Surrogate-model predictions

According to ML-r2SCAN+rVV10, NaI(110) [Fm-3m] covered by Zr(0001) [P63/mmc] (remark: this method failed a lab check: work of separation) has a W_sep of 0.77 J/m².
According to ML-r2SCAN+rVV10, Nb2O5(001) [C2/c] covered by YPtSb(110) [F-43m] has a W_sep of 1.5 J/m².
At the ML-r2SCAN+rVV10 level, Zr3AlN(010) [Cmcm] covered by PrMg(100) [Pm-3m] shows a W_sep of 2.46 J/m².
At the ML-r2SCAN+rVV10 level, the LiF(110) (rock salt type)–Be(0001) interface (remark: this method failed a lab check: a work of adhesion's change between two substrates) shows a W_sep of 0.55 J/m².
At the ML-r2SCAN+rVV10 level, KI(110) [Fm-3m] covered by GeTe(110) [Fm-3m] shows a W_sep of 0.26 J/m².
According to ML-r2SCAN+rVV10, P63/mmc Ti2AlC(0001) on Pmn21 Ag3PSe4(010) (remark: this method failed a lab check: work of separation) has a W_sep of 3.13 J/m².
At the ML-r2SCAN+rVV10 level, the Li2O(110) (antifluorite type)–Sr(001) interface (remark: this method failed a lab check: a work of adhesion's change between two substrates) shows a W_sep of 0.67 J/m².
At the ML-r2SCAN+rVV10 level, Ta2Si(112) [I4/mcm] covered by NdB6(111) [Pm-3m] shows a W_sep of 3.3 J/m².
At the ML-r2SCAN+rVV10 level, F-43m BeS(100) on Fm-3m NaBr(100) shows a W_sep of 0.46 J/m².
At the ML-r2SCAN+rVV10 level, ThSe(100) [Fm-3m] covered by NdCd(110) [Pm-3m] shows a W_sep of 1.32 J/m².
According to ML-r2SCAN+rVV10, Fm-3m Pt(100) on Ibam V6Si5(010) has a W_sep of 5.44 J/m².
At the ML-r2SCAN+rVV10 level, NbIr(101) [P4/mmm] covered by PaAs2(001) [P4/nmm] shows a W_sep of 2.91 J/m².
According to ML-r2SCAN+rVV10, PtSi(101) [Pnma] covered by Ru2Si(001) [Pnma] has a W_sep of 3.44 J/m².
At the ML-r2SCAN+rVV10 level, Mg2GeO4(110) [Fd-3m] covered by CsPbBr3(110) [Pm-3m] shows a W_sep of 1.02 J/m².
According to ML-r2SCAN+rVV10, Pb3O4(110) [Pbam] covered by LaPb3(111) [Pm-3m] (remark: this method failed a lab check: work of separation) has a W_sep of 1.3 J/m².
At the ML-r2SCAN+rVV10 level, P42/n Hf3Ge(110) on Cmcm HfSi2(010) shows a W_sep of 4.85 J/m².
At the ML-r2SCAN+rVV10 level, TiB(101) [Pnma] covered by Ga(001) [Cmce] shows a W_sep of 3.43 J/m².
At the ML-r2SCAN+rVV10 level, SrSn(111) [Cmcm] covered by Ni3N(0001) [P6322] shows a W_sep of 2.34 J/m².
According to ML-r2SCAN+rVV10, Pbam Ti9Se2(010) on Pm-3m KMgF3(100) (remark: this method failed a lab check: work of separation) has a W_sep of 0.51 J/m².
According to ML-r2SCAN+rVV10, ScPd3(111) [Pm-3m] covered by TiSi2(001) [Fddd] has a W_sep of 3.71 J/m².
According to ML-r2SCAN+rVV10, MoSi2(001) [I4/mmm] covered by Tm(10-11) [P63/mmc] has a W_sep of 3.81 J/m².
According to ML-r2SCAN+rVV10, SmRh(100) [Pm-3m] covered by LuMg(100) [Pm-3m] has a W_sep of 3.93 J/m².
At the ML-r2SCAN+rVV10 level, OsAl2(001) [I4/mmm] covered by Al(100) [Fm-3m] (remark: this method failed a lab check: work of separation) shows a W_sep of 2.13 J/m².
According to ML-r2SCAN+rVV10, Ba2Nb5O9(001) [P4/mmm] covered by Pd2B(010) [Pnnm] has a W_sep of 1.44 J/m².